Estimated by a model fitted to DFT

Within ML-r²SCAN+rVV10, the I4/mcm Fe$_{2}$B(101)/P6$_{3}$/mmc V$_{2}$GaC(0001) interface is found to have a work of separation W$_{sep}$ of 5.16 J/m^2.